Surrogate-model predictions

Fd-3m CoCr2O4(100) on Pnma SrHfO3(010)
functional: estimated r²SCAN+rVV10
interface separation energy: 2.21 J/m²

film of Pm-3m TbHg(100) on Immm Li2PdO2(001)
functional: estimated r²SCAN+rVV10
remark: this method failed a lab check: work of separation
interface separation energy: 2.56 J/m²

film of P6_3/mmc ZrNi3(10-10) on P6_3/mmc Ru(10-10)
functional: estimated r²SCAN+rVV10
interface separation energy: 5.8 J/m²

film of Fd-3m ScNi2(100) on F-43m ZnS(100)
functional: estimated r²SCAN+rVV10
remark: this method failed a lab check: work of separation
interface separation energy: 2.12 J/m²

P21/m Ta2Se3(10-1) on P4/mmm TiAlN2(001) [rock salt (100)]
functional: estimated r²SCAN+rVV10
interface separation energy: 1.29 J/m²

Pm-3n W(100) on P21/m HfSe3(001)
functional: estimated r²SCAN+rVV10
remark: this method failed a lab check: work of separation
interface separation energy: 2.47 J/m²

film of P-3m1 BaMg2Bi2(10-11) on Fdd2 Sr3As4(010)
functional: estimated r²SCAN+rVV10
interface separation energy: 0.61 J/m²

film of Fm-3m TbTe(100) on P4/nmm PrSF(001)
functional: estimated r²SCAN+rVV10
remark: this method failed a lab check: work of separation
interface separation energy: 0.7 J/m²

film of P4/mmm Ba2Nb5O9(001) on Cmcm NiB(010)
functional: estimated r²SCAN+rVV10
interface separation energy: 1.9 J/m²

P63/mmc Ti2InN(0001) on R-3m KNdS2(0001)
functional: estimated r²SCAN+rVV10
remark: this method failed a lab check: work of separation
interface separation energy: 0.54 J/m²

film of P6/mmm TaB2(10-11) on P6/mmm ScB2(10-11)
functional: estimated r²SCAN+rVV10
interface separation energy: 5.63 J/m²

film of I-43m Pd16S7(110) on Fd-3m YIr2(110)
functional: estimated r²SCAN+rVV10
interface separation energy: 3.57 J/m²

Pb(111)/CrB-structured NbB(111)
functional: estimated r²SCAN+rVV10
remark: this method has passed no lab check, and failed one on pairs that react
work of interfacial separation per unit area: 1.9 J/m²

film of F-43m ScNiSb(110) on P-43m Cu3TaTe4(110)
functional: estimated r²SCAN+rVV10
interface separation energy: 1.15 J/m²

P4/nmm BaZrN2(001) on Fm-3m AgBr(100)
functional: estimated r²SCAN+rVV10
interface separation energy: 1 J/m²

film of Pnma SrTa2O6(100) on Pnma CaSnO3(100)
functional: estimated r²SCAN+rVV10
interface separation energy: 2.77 J/m²